Values estimated by a neural network:

Task: estimate the ML-r²SCAN result for the (113) surface of BaMg10In4Sn (space group C2/m).
Answer: adsorption energy E_ads of S at the r2SCAN level -2.17 eV

Q: What does an ML model of the study of adsorption in HSE06+D4 (starting from r2SCAN's structures) give for the (010) surface of Y5SiTe5 (space group C2/m)?
A: The HSE06+D4 adsorption energy of hydrogen is 0.00 eV.

Task: estimate the ML-RPBE result for a tetragonal Na₄MnH₄Pt₃(001) slab (space group No. 129).
Answer: DFT (RPBE) adsorption energy for H* 0.14 eV

Task: estimate the ML-RPBE result for a tetragonal RuCo₃(112) slab (space group No. 139).
Answer: DFT (RPBE) adsorption energy for H* -0.44 eV

Q: What does ML-RPBE give for the (112) surface of YV2Ge2 (space group I4/mmm)?
A: The DFT (RPBE) adsorption energy for Cl* is -2.08 eV.

Task: estimate the ML model of the study of adsorption in HSE06 (starting from r2SCAN+rVV10's structures) result for a cubic Ca₆ZrS₈(211) slab (space group No. 225).
Answer: CO adsorption energy (HSE06) -0.63 eV

Task: estimate the ML-r²SCAN result for the (101) surface of TcPt2Si (space group Pnma).
Answer: adsorption energy E_ads of N at the r2SCAN level -0.58 eV

Task: estimate the ML-RPBE result for a tetragonal La₃Ta₂P₂N₄(105) slab (space group No. 139).
Answer: DFT (RPBE) adsorption energy for H* -0.52 eV